Machine-learning estimates, not calculations

When an Ag(111)/Sr-terminated SrSnO₃(010) stack is calculated with ML-r2SCAN+rVV10 (remark: this method failed a lab check: a work of adhesion's change between two substrates), the work of separation is 0.68 J/m².